A fitted model's guesses (not calculations).

ML-DFT-r2SCAN run on EuHf7NbWO20 (P2/c), (110) surface, from the bulk band edges finished: ionisation energy = 4.19 eV
ML-DFT-r2SCAN run on Al24 Ga7 N32 Y1 (No. 8), (1 3 -3)-oriented surface, from the bulk band edges finished: ionisation energy = 5.84 eV
ML-DFT-HSE06 run on F6 Ga1 In1 Tc1 (No. 149), (0001)-oriented surface, from the bulk band edges finished: ionisation energy = 6.12 eV
ML-DFT-HSE06 run on Ga3Te2S (Cm), (312) surface, from the bulk band edges finished: ionisation energy = 5.38 eV